Machine-learning estimates, not calculations

formula	symmetry	case	theory	remark	result
β-Si3N4	-	Fe_i defect and Al substituting for Si side by side	surrogate HSE06	shallow levels aren't counted	+1/0 level below the conduction band minimum 4.56 eV
rhombohedral LaAlO3	-	Zn occupying one Al site immediately neighbouring Ti substituting for Al	ML-estimated HSE06	shallow levels aren't counted	transition level below conduction band (+1/0) 4.8 eV
2H-AlN	-	complex of Hf in place of one Al atom and K replacing an Al atom	ML-estimated HSE06	shallow levels aren't counted	+2/+1 thermodynamic level below the CBM 5.4 eV
zircon-type HfSiO4	-	As_O-As_Si pair	ML-predicted HSE06	shallow levels aren't counted	charge transition level (+6/+4) below the conduction band minimum 6.56 eV
monoclinic HfO2	P21/c	nearest-neighbor pair of an extra, interstitial N atom and a Li_i interstitial	ML-predicted HSE06	shallow levels aren't counted	0/-2 level below the conduction band minimum 2.26 eV
rock-salt MgO	-	complex of a single C atom replacing Mg and the P-on-O substitution at nearest-neighbour separation	surrogate HSE06	shallow levels aren't counted	E_C − ε(+1/-1) 1.76 eV
cubic Sc2O3	Ia-3	Ga on Sc's site next to O on Sc's site	surrogate HSE06	shallow levels aren't counted	transition level below conduction band (-4/-5) 0.42 eV
bulk 2H-MoS2	-	sodium at a molybdenum site paired with a zirconium atom occupying a molybdenum site	surrogate HSE06	shallow levels aren't counted	transition level below conduction band (-2/-3) 0.82 eV
monoclinic ZrO2	-	phosphorus replacing a zirconium atom beside magnesium replacing a zirconium atom	surrogate HSE06	shallow levels aren't counted	depth of the -1/-3 level below the CBM 0.75 eV
litharge-type SnO	-	one Be atom in place of a host Sn atom directly beside the N-on-O substitution	estimated HSE06	shallow levels aren't counted	charge transition level (0/-1) below the conduction band minimum 0.35 eV
zinc-blende InP	-	Ta_In substitutional defect immediately neighbouring one Ti atom in place of a host In atom	ML-predicted HSE06	shallow levels aren't counted	+2/+1 level below the conduction band minimum 0.56 eV
orthorhombic Si2N2O	-	nearest-neighbor pair of a Na_i interstitial and O on the Si site	surrogate HSE06	shallow levels aren't counted	+2/+1 thermodynamic level below the CBM 5.97 eV
silicon	-	nearest-neighbour configuration of the Ag_Si substitutional defect and the Si_i defect	ML-estimated HSE06	shallow levels aren't counted	distance of the +1/0 level below the conduction band 0.47 eV
α-quartz SiO2	-	Lu on Si's site next to Zr on Si's site	estimated HSE06	shallow levels aren't counted	0/-1 transition level relative to the CBM (downward) 5.39 eV
HfZrO4	Pc	P_O-Te_O complex, an ordered alloy	ML-predicted HSE06	shallow levels aren't counted	E_C − ε(+1/-1) 2.54 eV
wurtzite GaN	-	Li on Ga's site next to a vacancy of Ga	surrogate HSE06	shallow levels aren't counted	transition level below conduction band (-1/-2) 1.31 eV
monoclinic Ga2O3	-	complex formed by Ge incorporated on the Ga sublattice and vanadium in an interstitial position	estimated HSE	shallow levels aren't counted	trap depth E_c − E_t (2+/3+) 1.4 eV
cuprite Cu2O	-	S substituting for O immediately neighbouring Mg at a site normally held by Cu	ML-HSE06	shallow levels aren't counted	+1/0 level below the conduction band minimum 0.47 eV
wurtzite ZnO	-	nearest-neighbor pair of lanthanum replacing a zinc atom and a Ge_Zn substitution	ML-HSE06	shallow levels aren't counted	E_C − ε(+3/+2) 0.6 eV
BN	F-43m	Be on B's site next to Ca on B's site	ML-estimated HSE06	shallow levels aren't counted	charge transition level (-1/-2) below the conduction band minimum 3.38 eV
θ-Al2O3	-	W_Al substitutional defect with O substituting for Al as its nearest neighbour	ML-estimated HSE06	shallow levels aren't counted	depth of the -3/-4 level below the CBM 0.2 eV
wurtzite BeO	-	substitutional Si on the Be site paired with the O_i defect at nearest-neighbour distance	estimated HSE06	shallow levels aren't counted	-2/-4 transition level relative to the CBM (downward) 0.42 eV
diamond-cubic Ge	Fd-3m	Ru on Ge's site next to Sn on Ge's site	ML-HSE06	shallow levels aren't counted	distance of the +2/+1 level below the conduction band 0.46 eV
zinc-blende GaSb	-	I on Sb's site next to Y on Ga's site	surrogate HSE06	shallow levels aren't counted	depth of the +2/0 level below the CBM 0.23 eV
anatase TiO2	-	vacancy of O next to interstitial Ni	estimated HSE06	shallow levels aren't counted	ε(+4/+3) measured down from the conduction band edge 1.41 eV
rutile GeO2	P42/mnm	P on the O site next to W substituting for Ge	surrogate HSE06	shallow levels aren't counted	transition level below conduction band (0/-1) 0.01 eV
hexagonal La2O3	-	chromium interstitial next to interstitial lithium	ML-HSE06	shallow levels aren't counted	ε(+1/0) measured down from the conduction band edge 0.71 eV
bixbyite In2O3	Ia-3	single Cl interstitial adjacent to the Ni_i defect	estimated HSE06	shallow levels aren't counted	+2/+1 level below the conduction band minimum 0.6 eV
3C-SiC	-	complex of Bi replacing a C atom and a H atom at an interstitial site	surrogate HSE06	shallow levels aren't counted	+2/0 level below the conduction band minimum 1.01 eV
zinc-blende GaP	F-43m	C on the P sublattice in the first coordination shell of a single Li atom replacing Ga	ML-predicted HSE06	shallow levels aren't counted	energy of the 0/-1 transition below the conduction band bottom 1.97 eV
fluorite CaF2	-	Zr_Ca substitutional defect with the Cd-on-Ca substitution as its nearest neighbour	ML-predicted HSE06	shallow levels aren't counted	transition level below conduction band (+3/+2) 8.94 eV